Compound & Space group & Case & Method & Result \\
\hline
TmAgTe2 & P3m1 & - & ML-r²SCAN & average lattice thermal conductivity κ_L at room temperature without isotope scattering (Boltzmann transport equation, r2SCAN) 0.86 W/(m K) \\
Ga3PSe3 & Pmn2_1 & calculated at 300 K & ML-r²SCAN & isotopically pure lattice thermal conductivity 8.4 W/(m K) \\
Mg5SeS4 & Immm & at 300 K & ML-r2SCAN+rVV10 & isotopically pure lattice thermal conductivity 7.8 W/(m K) \\
CdZnSeTe & P-1 & at 300 K & ML-r2SCAN+rVV10 & isotopically pure lattice thermal conductivity 3.7 W/(m K) \\
MgCuF4 & I4_1/a & calculated at 300 K & ML-r²SCAN & isotopically pure lattice thermal conductivity 2.89 W/(m K) \\
K2Ti3Sn3Po2Pd4 & F-43m & calculated at 300 K & ML-r²SCAN & isotopically pure lattice thermal conductivity 1.80 W/(m K) \\
Sr2Y2Cd3B12O26 & C2 & calculated at 300 K & ML-r²SCAN & isotopically pure lattice thermal conductivity 2.45 W/(m K) \\
RhYSe & P2_13 & calculated at 300 K & ML-r²SCAN & isotopically pure lattice thermal conductivity 2.94 W/(m K) \\
Ag3CuSi2Se6 & P1 & - & ML-r2SCAN+rVV10 & average lattice thermal conductivity κ_L at room temperature without isotope scattering (Boltzmann transport equation, r2SCAN) 0.36 W/(m K) \\
Lu2In4O9 & P-3c1 & temperature: 300 & ML-r²SCAN & average lattice thermal conductivity κ_L at room temperature without isotope scattering (Boltzmann transport equation, r2SCAN) 9.1 W/(m K) \\
Ba6YHf2BiO15 & R-3m & temperature: 300 & ML-r²SCAN & average lattice thermal conductivity κ_L at room temperature without isotope scattering (Boltzmann transport equation, r2SCAN) 1.72 W/(m K) \\
Au3NbTe4 & Fmm2 & - & ML-r2SCAN+rVV10 & average lattice thermal conductivity κ_L at room temperature without isotope scattering (Boltzmann transport equation, r2SCAN) 0.78 W/(m K) \\